# Surrogate-model predictions for known or invented materials (not first-principles results)

Ca2Ni3Sn [R-3m], Ca and Sn on each other's sites, charge: 0 by ML-DFT-r2SCAN → energy to exchange two nearby atoms 1.9 eV